Neural-network predictions for known or invented materials (not calculations)

We ran ML-RPBE on Au1 Pt7(001) surface (space group Pmma, #51) and found that its CO adsorption energy (RPBE) is -1.01 eV.
We ran ML-DFT (r2SCAN) on Cu3 O18 Se6 Tl2 (space group P-1, #2) and found that its effective mass of holes is 18.1 m0.